Machine-learning estimates, not calculations

4H-SiC, O in an interstitial position complexed with C-site Lu / ML-hybrid DFT (HSE06) / binding energy Eb (positive means attraction) for (Lu_C–O_i)^+2 formed from Lu_C^+2 + O_i^0 1.83 eV